Crystal, Space group, Theory, Bulk modulus [GPa]
SrGa2P2C3N10, P-1, ML-r²SCAN+rVV10, 74